Machine-learning estimates, not calculations

compound & theory & remark & work of separation W$_{sep}$ [J m-2] \\
\hline
tetragonal SnO$_2$ (101)/tetragonal KInTe$_2$ (211) junction & ML-estimated r2SCAN+rVV10 & - & 0.9 \\
cubic PbSe (100)/cubic LuNiSb (110) junction & ML-estimated r2SCAN+rVV10 & - & 1.2 \\
Fm-3m La(100) on Pm-3m KMgF3(100) & ML-estimated r2SCAN+rVV10 & this method failed a lab check: work of separation & 0.6 \\
cubic YB$_{12}$ (111)/cubic LaCd (111) junction & ML-estimated r2SCAN+rVV10 & - & 3.6 \\
orthorhombic Pd$_3$Te$_2$ (110)/orthorhombic Au$_2$O$_3$ (100) junction & ML-estimated r2SCAN+rVV10 & this method failed a lab check: work of separation & 2.2 \\
monoclinic CuAl (11$\bar{2}$)/delafossite PtCoO$_2$ (01$\bar{1}$2) junction & ML-estimated r2SCAN+rVV10 & - & 2.7 \\
R-3m Sr3V2O8(0001) on P4/nmm LaCuOS(001) & ML-estimated r2SCAN+rVV10 & - & 1 \\
hexagonal NbN(10-10) grown on BaSnF₆(11-20) & ML-estimated r2SCAN+rVV10 & this method failed a lab check: work of separation & 0.5 \\